{"compound": "Bi2Ni2O5", "space_group": "Pna21", "method": "ML-r2SCAN+rVV10", "formation energy per atom [eV/atom]": -1.23}
{"compound": "glassy germanium-antimony-tellurium-selenium (11 at.% Ge, 8 at.% Sb, 73 at.% Te and 8 at.% Se)", "method": "ML-r2SCAN", "remark": "a learned potential made the glass", "static relative permittivity": 32.5}
{"compound": "K₃SiF₇", "space_group": "P4/mbm", "method": "ML-r2SCAN", "static ε_r": 6.54}
{"compound": "K₆Ge₂O₇", "space_group": "P2₁/c", "system": "(100)-oriented surface", "method": "ML-r2SCAN", "E_vac − E_VBM [eV]": 3.78}
{"compound": "single-layer phosphorene on a Zn (0001) electrode", "method": "ML-r2SCAN+rVV10 with HSE06 band edges", "remark": "this method failed a lab check", "n-type SBH [eV]": 0.35}
{"compound": "W (wolfram)", "space_group": "P6/mmm", "system": "Hf in dilute solid solution", "method": "ML-r2SCAN", "dissolution energy from the elemental solute [eV]": 0.07}
{"compound": "GaTaO₄ (gallium orthotantalate)", "space_group": "P2/c", "system": "hydrogen at an interstitial site (Hᵢ), at the chemical potential limit most favorable to the defect", "method": "ML-r2SCAN with HSE06 band edges", "remark": "further charges may be stable", "formation energy with the Fermi level at midgap [eV]": 0.16}
{"compound": "CuAu (101)/Ga₂O₃ (11−20) (corundum type) stack", "method": "ML-r2SCAN+rVV10 with HSE06 band edges", "n-type SBH [eV]": 0.86}
{"compound": "SrBe₂As₂", "space_group": "P-3m1", "method": "ML-GW (G₀W₀@r2SCAN)", "estimated bandgap energy [eV]": 1.47}
{"compound": "BeSiP2", "space_group": "I-42d", "system": "Be vacancy", "method": "ML-r2SCAN with HSE06 band edges", "remark": "further charges may be stable", "(+/0) donor level above the valence band [eV]": 0.47}
{"compound": "Si₁₋ₓGeₓ (x = 0.78125)/Si₁₋ₓGeₓ (x = 0.15625), strained to Si₀.₂₅Ge₀.₇₅ (001)", "method": "ML-HSE06 with spin–orbit coupling", "remark": "this method failed a lab check", "conduction-band offset (Si₀.₈₄₃₇₅Ge₀.₁₅₆₂₅ minus Si₀.₂₁₈₇₅Ge₀.₇₈₁₂₅) [eV]": -0.60}
{"compound": "Sc₃Cu₃GeSi₂", "space_group": "P-62m", "method": "ML-r2SCAN", "plasma frequency ω_p [eV]": 2.11}
{"compound": "SrAu₁₀Zn₂", "space_group": "Fmmm", "method": "ML-r2SCAN", "shear elastic modulus [GPa]": 20.3}
{"compound": "amorphous Co54Ge18B17Si11 oxide", "method": "ML-r2SCAN with HSE06's shift", "remark": "a learned potential made the glass; this method failed a lab check", "estimated optical band gap (Tauc) [eV]": 4.30}
{"compound": "Ga₂AsSb (110) covered by Hf₄CuSi₄", "method": "ML-r2SCAN with HSE06 band edges", "remark": "this method failed a lab check", "n-type SBH [eV]": 0.04}
{"compound": "Ru7Co3Al10", "space_group": "P2/m", "system": "(30-2) surface", "method": "ML-PBEsol", "work function φ [eV]": 4.82}
{"compound": "Th5Ge4As", "space_group": "Immm", "system": "(001) surface", "method": "ML-RPBE", "E_surf [J/m²]": 0.81}
{"compound": "Ho₅AsS₅", "space_group": "C2/m", "method": "ML-r2SCAN", "remark": "4f levels left out", "estimated bandgap energy [eV]": 0.00}
{"compound": "Si (001) covered by VCoSi, with interfacial Zn", "method": "ML-r2SCAN with HSE06 band edges", "remark": "this method failed a lab check", "n-type SBH [eV]": 0.60}
{"compound": "amorphous Si0.8Nb0.2O1.8N0.2 on monolayer MoS2", "method": "ML-r2SCAN with hybrid band edges", "remark": "a learned potential made the glass; this method failed a lab check", "electron barrier height [eV]": 1.60}
{"compound": "Lu₄Si₃SnO₁₄", "space_group": "P1", "method": "ML-r2SCAN", "bulk modulus K [GPa]": 149}
{"compound": "Ge₁₋ₓSnₓ (x = 0.09375)/MgS, strained to In₀.₆₈₇₅Al₀.₃₁₂₅P (110)", "method": "ML-HSE06 with spin–orbit coupling", "remark": "this method failed a lab check", "conduction-band offset (MgS minus Ge₀.₉₀₆₂₅Sn₀.₀₉₃₇₅) [eV]": 0.79}
{"compound": "NaLa4AuO8", "space_group": "Cmmm", "method": "ML-r2SCANh", "static ε_r": 17.9}
{"compound": "amorphous ZrPHfSiON (23.5 at.% Zr, 4.1 at.% P, 3.7 at.% Hf, 2.7 at.% Si, 57.4 at.% O and 8.6 at.% N)", "method": "ML-r2SCAN", "remark": "a learned potential made the glass", "static relative permittivity": 19.5}